Estimated by a model fitted to DFT

4H-SiC, $\mathrm{Na_{i}}$–$\mathrm{Al_{Si}}$ center by ML-HSE06 => binding energy for $\mathrm{Al_{Si}}^{-1}$ + $\mathrm{Na_{i}}^{+1}$ -> ($\mathrm{Al_{Si}}$-$\mathrm{Na_{i}}$)$^{0}$ (positive means attraction) 0.63 eV
wurtzite GaN, $\mathrm{Ni_{i}}$–$\mathrm{W_{Ga}}$ center by ML-estimated HSE06 => binding energy for $\mathrm{W_{Ga}}^{0}$ + $\mathrm{Ni_{i}}^{0}$ + e⁻ -> ($\mathrm{W_{Ga}}$-$\mathrm{Ni_{i}}$)$^{-1}$ (positive means attraction) 0.74 eV
ordered Hf$_{0.5}$Zr$_{0.5}$O$_{2}$ [Pc], $\mathrm{Li_{Zr}}$–$\mathrm{In_{Zr}}$ center, compositionally ordered alloy by ML-predicted HSE06 => binding energy for $\mathrm{In_{Zr}}^{0}$ + $\mathrm{Li_{Zr}}^{0}$ -> ($\mathrm{In_{Zr}}$-$\mathrm{Li_{Zr}}$)$^{0}$ (positive means attraction) 1.02 eV
Si-I, complex of interstitial vanadium and interstitial Fe by estimated HSE06 => binding energy for Fermi energy at the valence band edge (positive means attraction) -0.19 eV
wurtzite BeO, $\mathrm{K_{Be}}$–$\mathrm{Cd_{Be}}$ center by ML-HSE06 => binding energy for neutral pair from neutral constituents (positive means attraction) 0.54 eV
m-HfO$_{2}$, $\mathrm{F_{i}}$–$\mathrm{Be_{Hf}}$ center by ML-predicted HSE06 => binding energy for neutral pair from neutral constituents (positive means attraction) 0.81 eV
wurtzite AlN, $\mathrm{Sb_{Al}}$–$\mathrm{C_{N}}$ center by ML-HSE06 => binding energy for $\mathrm{C_{N}}^{0}$ + $\mathrm{Sb_{Al}}^{+2}$ -> ($\mathrm{C_{N}}$-$\mathrm{Sb_{Al}}$)$^{+2}$ (positive means attraction) 0.81 eV
2H-WSe$_{2}$, $\mathrm{Re_{W}}$–$\mathrm{Mo_{W}}$ center by ML-estimated HSE06 => binding energy for $\mathrm{Mo_{W}}^{0}$ + $\mathrm{Re_{W}}^{-1}$ -> ($\mathrm{Mo_{W}}$-$\mathrm{Re_{W}}$)$^{-1}$ (positive means attraction) -0.16 eV
monoclinic Ga$_{2}$O$_{3}$, $\mathrm{P_{O}}$–$\mathrm{Hf_{Ga}}$ center by ML-HSE06 => binding energy for neutral pair from neutral constituents (positive means attraction) 1.66 eV
cubic GaAs, $\mathrm{Y_{Ga}}$–$\mathrm{S_{As}}$ center by surrogate HSE06 => binding energy for $\mathrm{S_{As}}^{+1}$ + $\mathrm{Y_{Ga}}^{0}$ -> ($\mathrm{S_{As}}$-$\mathrm{Y_{Ga}}$)$^{+1}$ (positive means attraction) 0.33 eV
sinoite (Si$_{2}$N$_{2}$O), $\mathrm{Re_{Si}}$–$\mathrm{Hf_{Si}}$ center by ML-HSE06 => binding energy for $\mathrm{Hf_{Si}}^{-2}$ + $\mathrm{Re_{Si}}^{-1}$ -> ($\mathrm{Hf_{Si}}$-$\mathrm{Re_{Si}}$)$^{-3}$ (positive means attraction) 0.13 eV